Predictions of a model fitted to DFT for materials that may not exist (not simulated directly):

compound & functional & remark & ideal work of separation (W_sep) [J/m2] \\
\hline
cubic Co₂MnSi(211)/β-In₂S₃(001) & ML-r2SCAN+rVV10 & this method failed a lab check & 1.95 \\
P63/mmc Hf(0001) on Cmc21 ZrGeTe4(010) & ML-r2SCAN+rVV10 & this method failed a lab check & 1.92 \\
hexagonal Ru(0001)/trigonal TiSe₂(0001) & ML-r2SCAN+rVV10 & this method failed a lab check & 1.73 \\
monoclinic AlGa₃N₄(010) [wurtzite (11-20)]/cubic MgAl₂O₄(110) & ML-r2SCAN+rVV10 & this method failed a lab check & 2.05 \\
rock-salt LiH(100)/cubic Rb₂PbCl₆(111) & ML-r2SCAN+rVV10 & this method failed a lab check & 0.41 \\
orthorhombic Y₃Ge₄(001)/Ag₂PbSiO₄(010) (I222) & ML-r2SCAN+rVV10 & this method failed a lab check & 2.10 \\
CaCu5-type YCo₅(0001)/fergusonite NdNbO₄(110) & ML-r2SCAN+rVV10 & this method failed a lab check & 1.52 \\
R3m NiS(11-20) on P63/mmc Ru(0001), fit 3 & ML-r2SCAN+rVV10 & this method failed a lab check & 3.05 \\